{"formula": "lanthanum aluminum sulfide LaAlS₃", "sg": "No. 33", "case": "(110) slab", "xc": "ML-r²SCAN+rVV10", "E_vac − E_VBM [eV]": 5.93}
{"formula": "non-crystalline Si-La-Zr-P-O (cation ratio Si:La:Zr:P = 41:24:19:16)", "xc": "ML-r²SCAN+rVV10", "remark": "a learned potential made the glass", "formation energy relative to the pure elements [eV per atom]": -3.23}
{"formula": "Ru(0001) on SrF2(111) (fluorite structure)", "xc": "ML-r²SCAN+rVV10 with HSE06 band edges", "φBn [eV]": 3.51}
{"formula": "N in Pt at 400 K", "xc": "ML-r²SCAN", "Gibbs free energy of grain boundary segregation [eV]": -0.45}